BeSiAs2 [I-42d], Be vacancy by ML-r²SCAN with HSE06 band edges (remark: further charges may be stable) => transition level above valence band (0/-1) 0.30 eV
cubic Zr$_{3}$N$_{4}$ [No. 220], Al incorporated on the Zr sublattice (AlZr) by ML-r²SCAN with HSE06 band edges (remark: further charges may be stable) => transition level above valence band (0/-1) 0.00 eV